# Surrogate-model predictions for known or invented materials (not simulated directly)

With an ML model of a dielectric-dependent hybrid + SOC, we obtain for the LaScO3–BaTi0.25Zr0.75O3 heterointerface grown on SrHfO3(001) (remark: this method failed a lab check) a hole barrier from the first layer into the second of 0.13 eV.

With an ML model of a dielectric-dependent hybrid + SOC, we obtain for the KSb0.25Ta0.75O3–LaAlO3 heterointerface grown on PrScO3(001) (remark: this method failed a lab check) a hole barrier from the first layer into the second of -0.35 eV.

Calculations on the PbSnO3–Sr0.5Pb0.5Hf0.25Ti0.75O3 heterointerface grown on PrScO3(001) with an ML model of a dielectric-dependent hybrid + SOC (remark: this method failed a lab check) yield a hole barrier from the first layer into the second of -0.27 eV.

Calculations on the β-Ga1.5Al0.5O3–β-Al0.5In0.25Ga1.25O3 heterointerface grown on β-Al0.25Ga1.75O3(−201) with an ML model of a dielectric-dependent hybrid + SOC (remark: this method failed a lab check) yield a hole barrier from the first layer into the second of -0.19 eV.